Machine-learning estimates, not calculations

| Compound | Space group | Case | Functional | Result |
|---|---|---|---|---|
| 4H-SiC | - | Cl replacing a C atom paired with O at a C site | estimated HSE06 | binding energy (positive if they attract) (Cl_C(0) + O_C(0) → Cl_C–O_C(0)) 1.25 eV |
| monoclinic HfO2 | - | Fe_Hf-Y_Hf pair | surrogate HSE06 | binding energy of the neutral pair 0.76 eV |
| monoclinic ZrO2 | P21/c | complex of a Na atom occupying a Zr site and a S_O substitution | estimated HSE06 | pair binding energy for a Fermi level at the host's own trapped hole's level 3.09 eV |
| InGaZnO4 | P2/m | substitutional Mn on the In site directly beside a single O interstitial, an ordered alloy | ML-estimated HSE06 | neutral-state association energy 0.44 eV |
| α-Al2O3 | - | single F interstitial next to the Mn interstitial | ML-HSE06 | energy gain upon F_i(-1) + Mn_i(+1) → F_i–Mn_i(0) 0.9 eV |
| hexagonal GaN | - | Be occupying one Ga site and a single Cu interstitial on neighbouring sites | ML-estimated HSE06 | binding energy of the pair in charge state 0 1.38 eV |
| HfZrO4 | Pc | Al_Zr-W_Hf complex, an ordered alloy | estimated HSE06 | stabilization energy of the pair in Al_Zr(-1) + W_Hf(+2) → Al_Zr–W_Hf(+1) 0.68 eV |
| diamond cubic Si | - | complex of an extra, interstitial Cl atom and a Mn atom at an interstitial site | ML-HSE06 | pair binding energy (Cl_i(0) + Mn_i(0) → Cl_i–Mn_i(0)) 1.31 eV |
| wurtzite AlN | P63mc | Ca_Al substitution next to a tin atom occupying an aluminum site | ML-HSE06 | binding energy of the +2 complex -0.2 eV |
| beta-Ga2O3 | C2/m | F on O's site next to interstitial Na | surrogate HSE06 | stabilization energy of the pair in F_O(+1) + Na_i(+1) + 2 e⁻ → F_O–Na_i(0) -0.34 eV |
| α-quartz SiO2 | - | 1NN complex of the Br_O substitutional defect with the Sn_Si substitutional defect | ML-estimated HSE06 | energy lowering upon pairing, Br_O(-1) + Sn_Si(0) → Br_O–Sn_Si(-1) 1.81 eV |
| hexagonal La2O3 | - | Re-on-La substitution directly beside a single Ge atom replacing La | ML-estimated HSE06 | pair binding energy for a Fermi level at mid-gap 0.41 eV |
| zinc-blende InP | - | As_P-Sn_In complex | ML-HSE06 | association energy for As_P(0) + Sn_In(+1) → As_P–Sn_In(+1) 0.03 eV |
| zinc-blende GaAs | F-43m | nearest-neighbour pair of Y at a site normally held by Ga and O occupying one As site | ML-predicted HSE06 | charge-neutral pair binding energy 1.06 eV |
| cubic diamond (C) | - | H_i interstitial beside an extra, interstitial fluorine atom | surrogate HSE06 | neutral binding energy 4.17 eV |
| hexagonal BN | - | 1NN complex of the N-on-B substitution with W occupying one B site | surrogate HSE06 | complex binding energy, N_B(-1) + W_B(-1) → N_B–W_B(-2) 1.92 eV |
| litharge-type SnO | - | Y-on-Sn substitution and the C_i defect side by side | ML-HSE06 | neutral complex dissociation energy 0.43 eV |